The ML-estimated Poisson ratio of Al2 Ca1 Gd2 O7 is 0.25.